We used a machine-learned model to estimate what the named method would give for every value below; these are not calculations or measurements. Some random noise has been added.

The surrogate r2SCAN result for the relaxed film-substrate work of separation of an overlayer of TiN (001) on baddeleyite-type ZrO2 (-111) with Cl impurities at 1.0e15 cm⁻² at the buried interface (remark: not checked against measurements) is 0.3 J/m².
The surrogate r²SCAN+rVV10 data give the work of separation (relaxed separated slabs minus the joined interface, per unit area, with the impurity on its preferred side) for a layer of Zn (0001) on a substrate of MoSi2 (110) with 0.62 ML of N sandwiched between them (remark: this method has passed no lab check, and failed one on pairs that react) as 1.35 J/m².
Q: What is the surrogate r2SCAN relaxed work of separation (impurity left on the energetically preferred surface) for La (111)/W-terminated WC (0001) with 1.14 ML of B between film and substrate (remark: not checked against measurements)? A: 4.0 J/m².
Checked the surrogate r²SCAN+rVV10 film-substrate work of separation (including relaxation, with the impurity remaining on the surface where it is more stable) for a film of Re (0001) on rutile-type TiO2 (101) with 13.0 atoms/nm² of B at the interface (remark: this method failed a lab check: a work of adhesion's change between two substrates) and got 1.6 J/m².
Surrogate r²SCAN+rVV10 predicts the separation energy per unit area (after relaxation, impurity kept on the side that minimizes the energy) for a layer of Ag (111) on a substrate of W2C (111) with Cl at 0.92 monolayer coverage sandwiched between them (remark: this method has passed no lab check, and failed one on pairs that react) to be about 1.5 J/m².
Property: work of adhesion (energy per area to part the interface into relaxed surfaces, leaving the impurity where the energy is lower); system: an interface holding 12.2 Cl atoms per square nanometre between Cu (001) and Mo2C (111) (remark: this method has passed no lab check, and failed one on pairs that react); surrogate r²SCAN+rVV10 value: 1.8 J/m².
The surrogate r2SCAN number for the relaxed separation energy per unit area of the Ru (0001)/Nb2O5 (111) interface after the addition of H at a coverage of 1/4 ML (remark: not checked against measurements) is 0.9 J/m².
The relaxed separation work that surrogate r²SCAN+rVV10 assigns to the Be (0001)/B-terminated NbB2 (0001) boundary decorated with 5.2 B atoms per square nanometre (remark: this method has passed no lab check, and failed one on pairs that react) is 2.2 J/m².
